Estimated by a model fitted to DFT

- beta-Si3N4 (P63/m), Ti on the Si site next to interstitial Na: ML-HSE06 binding energy with pair and constituents neutral 2.58 eV
- rutile SnO2 (P42/mnm), 1NN complex of Cl substituting for O with the Si_Sn substitutional defect: estimated HSE06 (remark: shallow levels aren't counted) location of ε(+3/+2) above the valence band edge 0.14 eV
- bixbyite In2O3, arsenic atom occupying an indium site paired with a missing indium atom: estimated HSE06 binding energy with the Fermi level at the conduction band's bottom 2.12 eV
- SiGe, ordered as zinc blende (the real alloy is random), As substituting for Ge in the first coordination shell of Bi substituting for Ge: ML-predicted HSE06 (remark: shallow levels aren't counted) transition level above valence band (+1/0) 0.93 eV
- alpha-Al2O3, Cl on O's site next to Sr on Al's site: ML-HSE06 (remark: shallow levels aren't counted) thermodynamic charge transition level (+2/+1) from the valence band 0.48 eV
- wurtzite AlN, C interstitial beside Ga at a N site: ML-HSE06 binding energy of the pair in charge state 0 2.17 eV
- germanium, interstitial Fe beside Mo on the Ge site: estimated HSE06 (remark: shallow levels aren't counted) +1/0 level, VBM-referenced 0.46 eV
- rutile TiO2 (P42/mnm), interstitial Ti next to interstitial vanadium (V, which isn't a vacancy): estimated HSE06 Eb (Ti_i^+3 + vanadium_i^+1 ⇌ (Ti_i–vanadium_i)^+4, > 0 is attractive) 0.45 eV